Estimated by a model fitted to DFT

Ni2In3(0001)/Ca(110) interface
functional: ML-predicted r2SCAN+rVV10
work of separation: 2.02 J/m²